Values estimated by a neural network for known or invented materials (not first-principles results):

Crystal	Space group	Case	Theory	Remark	Result
Sr3FeScO6	R-3c	-	ML-r²SCAN+U+rVV10	-	estimated bandgap energy 2.54 eV
I4/mmm Ca4Sb2O(001) on Immm Na2PtO2(001)	-	-	ML-r²SCAN+rVV10 with HSE06 band edges	-	barrier height for holes going from Ca4Sb2O to Na2PtO2 1.68 eV
Sr3Pd16O32	P-1	neutral O vacancy, O-rich	ML-r2SCAN meta-GGA	-	E_f 1.11 eV
PtBi/AlGaAs2(001) interface	-	-	ML-r²SCAN with HSE06 band edges	this method failed a lab check	n-SBH 1.04 eV
tetragonal manganese niobium oxide Mn2NbO6	P4_2nm	(101) facet	ML-r2SCAN meta-GGA	-	E_vac − E_VBM 6.53 eV
interface of SiGe (34.375% Ge) with SiGe (25% Ge) on a (001) Si0.5Ge0.5 substrate	-	-	ML-HSE06 + spin-orbit coupling	this method failed a lab check	barrier height for electrons going from Si0.65625Ge0.34375 to Si0.75Ge0.25 -0.09 eV
tetragonal intermetallic Ti3Al	I4/mcm	-	ML-r2SCAN meta-GGA	-	formation energy from the elements -0.23 eV atom⁻¹
monolayer PbI2 supported on RuAl(110)	-	-	ML-r²SCAN+rVV10	-	unrelaxed work of separation W_sep 1.23 J m-2